Estimated by a model fitted to DFT

tetragonal silver indium sulfide (110) covered by cubic cobalt aluminide (100) by estimated r²SCAN+rVV10 (remark: this method failed a lab check: work of separation) -> work per unit area to separate the interface into two free surfaces 3.16 J/m²
tetragonal CdZnTe2(100) [zincblende (110)] covered by L12 VRh3(100) by estimated r²SCAN+rVV10 (remark: this method failed a lab check: work of separation) -> work per unit area to separate the interface into two free surfaces 2.23 J/m²